Estimates for ideal, clean interfaces

Compound & Functional & Remark & Work of separation [J/m²] \\
\hline
monoclinic HgCdO$_2$(11$\bar{1}$) on top of orthorhombic CsS(010) & estimated r²SCAN+rVV10 & - & 0.51 \\
ReO$_3$(110) covered by Sr(001) & estimated r²SCAN+rVV10 & this method has passed no lab check, and failed one on pairs that react & 2.24 \\
Pm-3m CoGa(110) on P4/nmm TaMoN(001) & estimated r²SCAN+rVV10 & - & 1.86 \\
cubic ZrN(100) on top of face-centered cubic Ac(100) & estimated r²SCAN+rVV10 & - & 1.44 \\
R-3c LaCuO3(01-12) on I4/mcm W2B(001) & estimated r²SCAN+rVV10 & - & 6.47 \\
body-centered cubic Mo(100) on top of hexagonal GaS(0001) & estimated r²SCAN+rVV10 & this method failed a lab check: work of separation & 1.69 \\
Pm-3n Nb3Sn(100) on P-43m Cu3TaS4(100) & estimated r²SCAN+rVV10 & this method failed a lab check: work of separation & 1.83 \\
hexagonal NbB$_2$(0001) on top of α-Ti$_3$AlC$_2$(0001) & estimated r²SCAN+rVV10 & - & 7.42 \\
perovskite Ti$_3$AlN(110) on top of tetragonal TiAl(110) & estimated r²SCAN+rVV10 & - & 3.42 \\
monoclinic GdNbO$_4$(010) on top of rhombohedral Al$_2$O$_3$(11$\bar{2}$3) & estimated r²SCAN+rVV10 & - & 1.39 \\
Fm-3m Co(110) on Cmcm ZrSi2(001) & estimated r²SCAN+rVV10 & - & 4 \\
Im-3m Mo(111) on Im-3m Nb(110) & estimated r²SCAN+rVV10 & - & 4.47 \\
cubic ThO$_2$(110) on top of ilmenite-type CaSnO$_3$(10$\bar{1}$4) & estimated r²SCAN+rVV10 & - & 1.62 \\
hexagonal close-packed Lu(10$\bar{1}$1) on top of tetragonal NbTe$_4$(100) & estimated r²SCAN+rVV10 & - & 2.48 \\
cubic LaRh$_2$(100) on top of trigonal MgO$_2$H$_2$(0001) & estimated r²SCAN+rVV10 & this method failed a lab check: work of separation & 1.13 \\
Cmcm BaPd(010) on P42/mnm SnO2(101) & estimated r²SCAN+rVV10 & this method failed a lab check: work of separation & 1.61 \\